Rough figures, taken from calculations and perturbed at random.

We consider Pm-3m LaAlO3(110) on P-3m1 La2O3(0001), for which the approximate r²SCAN+rVV10 with HSE06 band edges valence-band offset (film minus the substrate) is about -0.39 eV.
The predicted valence-band offset (film minus the substrate) for orthorhombic GdAlO<sub>3</sub>(001) covered by SiC(110) [F-43m] (remark: 4f levels left out), using approximate r²SCAN+rVV10 with HSE06 band edges, is about 3.3 eV.
The value we adopt for the approximate r²SCAN+rVV10 with HSE06 band edges valence-band offset (film minus the substrate) of F-43m YNiSb(110) on F-43m CdSe(110) is 1.88 eV.
Next is cubic YN(100) covered by trigonal ThCu<sub>2</sub>P<sub>2</sub>(0001), where approximate r²SCAN+rVV10 with HSE06 band edges puts the valence-band offset (film minus the substrate) at about 0.18 eV.
The valence-band offset (film minus the substrate) that approximate r²SCAN+rVV10 with HSE06 band edges assigns to cubic GaP(110) covered by orthorhombic InOF(100) is about -2.6 eV.
At the approximate r²SCAN+rVV10 with HSE06 band edges level, the valence-band offset (film minus the substrate) for P63mc GaN(11-20) on R-3 MnTiO3(01-12) is 0.15 eV.
The approximate r²SCAN+rVV10 with HSE06 band edges value of the valence-band offset (film minus the substrate) for trigonal Te(10-10) covered by trigonal Ge<sub>2</sub>Sb<sub>2</sub>Te<sub>5</sub>(0001) is -0.09 eV.
Question: For ilmenite-type CaSnO<sub>3</sub>(0001) covered by trigonal CaMg<sub>2</sub>Sb<sub>2</sub>(0001), what is the valence-band offset (film minus the substrate) in approximate r²SCAN+rVV10 with HSE06 band edges? Answer: about 5.13 eV.
The valence-band offset (film minus the substrate) that approximate r²SCAN+rVV10 with HSE06 band edges assigns to tetragonal BaTiO<sub>3</sub>(100) covered by orthorhombic SrZrO<sub>3</sub>(010) is about -0.10 eV.
At the approximate r²SCAN+rVV10 with HSE06 band edges level, the valence-band offset (film minus the substrate) for P42/mnm MgTa2O6(101) on Cmcm DyCl3(010) (remark: 4f levels left out) is 0.88 eV.
Note on tetragonal PtS(112) covered by tetragonal TeO<sub>2</sub>(100): valence-band offset (film minus the substrate) with approximate r²SCAN+rVV10 with HSE06 band edges is -2.30 eV.
Result for P4mm PbTiO3(100) on Pa-3 PtP2(100), approximate r²SCAN+rVV10 with HSE06 band edges level, valence-band offset (film minus the substrate): -2.33 eV.
Question: For I4mm Pb2ZrTiO6(110) [perovskite (100)] on R-3m NaLuS2(10-14), what is the valence-band offset (film minus the substrate) in approximate r²SCAN+rVV10 with HSE06 band edges? Answer: about 1.34 eV.
Q: What is the approximate r²SCAN+rVV10 with HSE06 band edges valence-band offset (film minus the substrate) for P312 SrGeTeO6(11-20) on C2/m Al2O3(100)? A: about -0.5 eV.
The approximate r²SCAN+rVV10 with HSE06 band edges prediction for the valence-band offset (film minus the substrate) of P3121 GeO2(10-11) on I41/a ZrGeO4(001) is about 0.17 eV.
Checked the approximate r²SCAN+rVV10 with HSE06 band edges valence-band offset (film minus the substrate) for orthorhombic PbZrO<sub>3</sub>(011) covered by α-BiNbO<sub>4</sub>(010) and got -0.8 eV.
